Task: estimate the ML-DFT (r2SCAN) result for Cs1 Se3 Si2 (Cmcm, #63).
Answer: F_vib(200 K) 2 meV per atom

Q: What does ML-DFT (r2SCAN) give for K1 Si1 (C2/c, #15)?
A: The F_vib(200 K) is 1 meV per atom.

Task: estimate the ML-r²SCAN+rVV10 result for Al1 Ge1 Te1 (P21/m, #11).
Answer: F_vib(200 K) 8 meV per atom

Task: estimate the ML-DFT (r2SCAN) result for Co3 Sb4 Sc3 Se3 (R-3m, #166).
Answer: F_vib(200 K) 5 meV per atom

Q: What does ML-DFT (r2SCAN) give for PuCo8NiS9 (I-4c2)?
A: The F_vib(200 K) is 29 meV per atom.

Task: estimate the ML-DFT (r2SCAN) result for F2 Mg1 (P42/mnm, #136).
Answer: F_vib(200 K) 53 meV per atom

Task: estimate the ML-DFT (r2SCAN) result for Ba1 Li1 N1 (Pnma, #62).
Answer: F_vib(200 K) 27 meV per atom

Q: What does ML-r²SCAN+rVV10 give for ordered Sr0.25Ca0.25Ba0.5 (P-62m, #189)?
A: The F_vib(200 K) is -39 meV per atom.

Q: What does ML-DFT (r2SCAN) give for As1 Ge1 Na1 O5 (C2/c, #15)?
A: The F_vib(200 K) is 67 meV per atom.

Task: estimate the ML-DFT (r2SCAN) result for F1 O3 Se1 Tm1 (P21/c, #14).
Answer: F_vib(200 K) 49 meV per atom

Q: What does ML-DFT (r2SCAN) give for BaZn2Se3 (Immm)?
A: The F_vib(200 K) is -12 meV per atom.

Q: What does ML-DFT (r2SCAN) give for Bi4 O12 Si3 (Cc, #9)?
A: The F_vib(200 K) is 59 meV per atom.